Re(0001)/InGaN₂(100) [wurtzite (11-20)] stack / ML-r2SCAN+rVV10 (remark: this method failed a lab check) / W_sep 2.89 J/m2
V₃S(110)/Cu₃NbS₄(110) stack / ML-r2SCAN+rVV10 (remark: this method failed a lab check) / W_sep 1.83 J/m2
cubic ZnS(110)/CaZn₂P₂(0001) stack / ML-r2SCAN+rVV10 (remark: this method failed a lab check) / W_sep 0.73 J/m2
Re(10-10)/Cu₂ZnSnS₄(001) stack / ML-r2SCAN+rVV10 (remark: this method failed a lab check) / W_sep 3.02 J/m2
Li(110)/ZnSnO₃(11-20) stack / ML-r2SCAN+rVV10 (remark: this method failed a lab check) / W_sep 3.41 J/m2
Sc₃InN(111)/TiSi₂(010) [Fddd] stack / ML-r2SCAN+rVV10 (remark: this method failed a lab check) / W_sep 3.21 J/m2
DyNiSb(110)/MoSi₂(101) stack / ML-r2SCAN+rVV10 (remark: this method failed a lab check) / W_sep 2.60 J/m2
MgO(100)/MgGeP₂(101) stack / ML-r2SCAN+rVV10 (remark: this method failed a lab check) / W_sep 0.61 J/m2
TmTl(100)/AlN(10-10) stack, lattice match 2 / ML-r2SCAN+rVV10 (remark: this method failed a lab check) / W_sep 2.55 J/m2
CrO₂(110)/AlF₃(0001) stack / ML-r2SCAN+rVV10 (remark: this method failed a lab check) / W_sep 1.63 J/m2
La₂O₂S(0001)/NaO(10-10) stack / ML-r2SCAN+rVV10 (remark: this method failed a lab check) / W_sep 0.98 J/m2
YPt₂(111)/AlGa₃N₄(010) [wurtzite (11-20)] stack / ML-r2SCAN+rVV10 (remark: this method failed a lab check) / W_sep 2.58 J/m2
HoS(100)/SnO₂(101) stack / ML-r2SCAN+rVV10 (remark: this method failed a lab check) / W_sep 3.30 J/m2
P-3m1 SnSe2(0001) on P63/mmc MoTe2(0001), fit 2 / ML-r2SCAN+rVV10 (remark: this method failed a lab check) / W_sep 0.29 J/m2
C2/m Ni3Sn4(001) on R-3m Pt2Te3(0001) / ML-r2SCAN+rVV10 (remark: this method failed a lab check) / W_sep 0.85 J/m2
Ba₂MgWO₆(110)/Si₂CN₄(100) stack / ML-r2SCAN+rVV10 (remark: this method failed a lab check) / W_sep 1.41 J/m2
BaSnO₃(100)/Ti₈C₅(01-12) stack / ML-r2SCAN+rVV10 (remark: this method failed a lab check) / W_sep 3.90 J/m2
bcc W(110)/cubic CuI(110) stack / ML-r2SCAN+rVV10 (remark: this method failed a lab check) / W_sep 1.73 J/m2
RhSi(111)/CrB(111) stack / ML-r2SCAN+rVV10 (remark: this method failed a lab check) / W_sep 3.77 J/m2
Zr₅Si₃(10-10)/TiAlN₂(001) [rock salt (100)] stack / ML-r2SCAN+rVV10 (remark: this method failed a lab check) / W_sep 2.87 J/m2
SrZnF₄(001)/CuInSe₂(103) stack / ML-r2SCAN+rVV10 (remark: this method failed a lab check) / W_sep 0.61 J/m2
Fm-3m LiF(100) on P4/nmm ThOTe(001) / ML-r2SCAN+rVV10 (remark: this method failed a lab check) / W_sep 0.21 J/m2
P42/nmc ZrO2(100) on P-4m2 Ga2AsP(100) [zincblende (110)] / ML-r2SCAN+rVV10 (remark: this method failed a lab check) / W_sep 1.19 J/m2
Nb(110)/YOF(0001) stack / ML-r2SCAN+rVV10 (remark: this method failed a lab check) / W_sep 0.60 J/m2
Pt₂Si(101)/Y₂Si₂O₇(110) stack / ML-r2SCAN+rVV10 (remark: this method failed a lab check) / W_sep 0.86 J/m2
Sb₂S₃(100)/OsAl₂(001) stack / ML-r2SCAN+rVV10 (remark: this method failed a lab check) / W_sep 1.65 J/m2
Pd(111)/MgO(100) stack / ML-r2SCAN+rVV10 (remark: this method failed a lab check) / W_sep 1.03 J/m2
NaH(100)/Bi₄Ge₃O₁₂(100) stack / ML-r2SCAN+rVV10 (remark: this method failed a lab check) / W_sep 0.76 J/m2
In(101)/CuTe(001) stack / ML-r2SCAN+rVV10 (remark: this method failed a lab check) / W_sep 0.48 J/m2
YIr₂(100)/trigonal SiO₂(10-10) stack / ML-r2SCAN+rVV10 (remark: this method failed a lab check) / W_sep 3.39 J/m2
RbBr(110)/PbZrO₃(100) stack / ML-r2SCAN+rVV10 (remark: this method failed a lab check) / W_sep 0.49 J/m2
4H SiC(11-20)/AgGa₂(110) [I4/mcm] stack / ML-r2SCAN+rVV10 (remark: this method failed a lab check) / W_sep 2.05 J/m2